## cubic FeSi (110)/tetragonal BaTiO3 (210) junction
ML-r2SCAN+rVV10 results
remark: this method failed a lab check
separation work: 1.6 J/m^2

## cubic MgIr2Se4 in Fd-3m, #227
ML-HSE06 results
ΔH_f: -0.7 eV per atom